Estimates, from a fitted model

ML-estimated highest phonon frequency [meV]
ZrNi2O4 is 89
AlAsSe3 is 49
K3V2I9 is 30
Mo0.9W0.1Bi2O6 is 110
MgNa3PtF9 is 76
Mg0.4Sn0.4Al0.2Ga0.75Pd0.25 is 36
K2PrBr5 is 22
Sr2CoGe2O6.95S0.05 is 110
CsBrCl6 is 52
Yb2MnCuO6 (P21/c, No. 14) is 80
InIr is 21
La2Li0.66Cu0.34O4 is 81
K0.8Rb0.2AsF6 is 89
RbGaH2CO5 is 360
MnSnC5Br3O5 is 230
Ba8LiLaSe4S6 is 37
ScCr3F12 is 83
La2CoGaO6 is 86
Ni0.3Rh0.7 (P63/mmc, No. 194) is 31
LiClBN is 220
Tm2SnSe4 is 25
Mo4Ga19.7S1.3 (I4/m, No. 87) is 41
Rb2VPO6 is 150
K2TePbI8 is 20